# A fitted model's guesses for materials that may not exist (not calculations)

Within ML-r2SCAN, tetragonal InAu4Y5 in P4/mmm is found to have a shear modulus of 32.7 GPa.
Within ML-r2SCAN, triclinic Nb2YK2CsO8 in P-1 is found to have a shear modulus of 20.5 GPa.